a-P40Se51O9 (at.%) by ML-DFT (r2SCAN) (remark: a learned potential made the glass) -> zero-frequency dielectric constant 9.9
amorphous Si81Ba8Sc7B4 oxide by ML-DFT (r2SCAN) (remark: a learned potential made the glass) -> zero-frequency dielectric constant 5.27
a-Zr0.53Hf0.32Al0.15O1.55N0.25 by ML-DFT (r2SCAN) (remark: a learned potential made the glass) -> zero-frequency dielectric constant 21.9
a-Y25As50Te17S8 (at.%) by ML-DFT (r2SCAN) (remark: a learned potential made the glass) -> zero-frequency dielectric constant 20.6
a-Ga7Se90S3 (at.%) by ML-DFT (r2SCAN) (remark: a learned potential made the glass) -> zero-frequency dielectric constant 9.0
amorphous Ti66Mg22Si12 oxide by ML-DFT (r2SCAN) (remark: a learned potential made the glass) -> zero-frequency dielectric constant 20.3
amorphous Sn31Ga25Zn25Al19 oxide by ML-DFT (r2SCAN) (remark: a learned potential made the glass) -> zero-frequency dielectric constant 12.6
a-Si0.7Ca0.15Zr0.08B0.07O1.15N0.45 by ML-DFT (r2SCAN) (remark: a learned potential made the glass) -> zero-frequency dielectric constant 7.5